These calculated values have been blurred a little, so none is exact

When a pair made of a gallium antisite on the arsenic site and silicon incorporated on the arsenic sublattice (GaAs–SiAs) in GaAs is calculated with approximate hybrid DFT (HSE06), the binding energy ((Ga<sub>As</sub>-Si<sub>As</sub>)<sup>-1</sup> from Ga<sub>As</sub><sup>0</sup> + Si<sub>As</sub><sup>-1</sup>, > 0 is attractive) is 0.53 eV. When a pair made of carbon incorporated on the oxygen sublattice and silicon incorporated on the aluminum sublattice (CO–SiAl) in alpha-Al<sub>2</sub>O<sub>3</sub> in #167 is calculated with approximate hybrid DFT (HSE06), the binding energy ((C<sub>O</sub>-Si<sub>Al</sub>)<sup>-3</sup> from C<sub>O</sub><sup>-2</sup> + Si<sub>Al</sub><sup>-1</sup>, > 0 is attractive) is 1.52 eV. When a pair made of aluminum incorporated on the silicon sublattice and hydrogen in an interstitial position (Al<sub>Si</sub>–H<sub>i</sub>) in 3C-SiC in #216 is calculated with approximate hybrid DFT (HSE06), the binding energy ((Al<sub>Si</sub>-H<sub>i</sub>)<sup>0</sup> from Al<sub>Si</sub><sup>-1</sup> + H<sub>i</sub><sup>+1</sup>, > 0 is attractive) is 1.06 eV. We ran approximate hybrid DFT (HSE06) on a pair made of fluorine incorporated on the oxygen sublattice and strontium incorporated on the hafnium sublattice (FO–SrHf) in ordered Hf<sub>0.5</sub>Zr<sub>0.5</sub>O<sub>2</sub> in #7 (ordered alloy) and found that its binding energy (neutral defects, > 0 is attractive) is 4.36 eV. When S on O's site next to interstitial Cu in monoclinic HfO2 in P21/c is calculated with approximate hybrid DFT (HSE06) (remark: a level of S_O–Cu_i may be missing), the binding energy ((S<sub>O</sub>-Cu<sub>i</sub>)<sup>+2</sup> from S<sub>O</sub><sup>0</sup> + Cu<sub>i</sub><sup>+2</sup>, > 0 is attractive) is 0.57 eV. When Sn on Si's site next to interstitial Ni in diamond cubic Si in Fd-3m is calculated with approximate hybrid DFT (HSE06), the binding energy (p-type limit, E<sub>F</sub> = E<sub>v</sub>, > 0 is attractive) is 0.02 eV.